This document contains no calculations or measurements, only machine-learned estimates of what each named method would give. Some random noise has been added.

For the Mo/SiGe(110) interface with the Be_Si substitutional defect (remark: an idealized interface), the ML-predicted r²SCAN dopant segregation energy is -1.1 eV.
Modelling germanium occupying one Si site at the interface that Si(111) forms with TiGe2 (remark: an idealized interface) with ML-predicted r²SCAN, one finds that the segregation energy (minimum dopant energy over interface sites minus its energy within the semiconductor) is 0.4 eV.
Within ML-predicted r²SCAN, the interface segregation energy (lowest-energy interface site minus semiconductor bulk site) for an interstitial lithium atom at the plane of contact between HfMo2 and Si(110) (remark: an idealized interface) comes to -1.07 eV.
In the case of the NbCrN/Si(100) interface with one gallium atom in place of a host Si atom (remark: an idealized interface), the energy of segregation (dopant at the optimal interface site minus dopant in the semiconductor) from ML-predicted r²SCAN is about -0.7 eV.
We consider one lithium atom in an interstitial position at the plane of contact between Hf3Si2 and Si(111) (remark: an idealized interface), for which the ML-predicted r²SCAN segregation energy is -0.4 eV.
The ML-predicted r²SCAN number for the best-site segregation energy (interface minus semiconductor interior) of one ruthenium atom in an interstitial position at the PtGa2/Si(111) interface (remark: an idealized interface) is -1.8 eV.
At the ML-predicted r²SCAN level, the interfacial segregation energy (energy at the preferred interface site, taking the semiconductor interior as zero) for molybdenum at an interstitial site located at the Ge(100)/ErSi boundary (remark: an idealized interface) is -1.83 eV.
The entry for the phosphorus-on-Si substitution where RuO2 meets SiGe(110) (remark: an idealized interface) records the ML-predicted r²SCAN segregation energy (dopant energy at the best interface site minus that inside the semiconductor) as -1.0 eV.
